Properties predicted by machine learning for real and hypothetical materials (not first-principles results)

La3YO6 (space group Ia-3), substitutional nitrogen impurity at the oxygen site, in the growth that favours it most by ML-r²SCAN with HSE06 band edges (remark: further charges may be stable) => formation energy with Fermi level in mid gap 1.73 eV
SrPb2NdBTi3O12 (space group R3m), substitutional scandium impurity at the titanium site by an ML model of the study of a defect (r²SCAN, against HSE06's band edges) (remark: further charges may be stable) => defect's formation energy in mid-gap, under the growth that favours it -0.09 eV
ordered Ga0.5Al0.5Sb (space group I-42d), antisite aluminum on the gallium sublattice, in the growth that favours it most by ML-r²SCAN+rVV10 with HSE06 band edges (remark: further charges may be stable) => formation energy with Fermi level in mid gap 0.01 eV
Li5CaF7 (space group Cmcm), substitutional magnesium impurity at the calcium site, in the growth that favours it most by ML-r²SCAN with HSE06 band edges (remark: further charges may be stable) => formation energy with Fermi level in mid gap 0.47 eV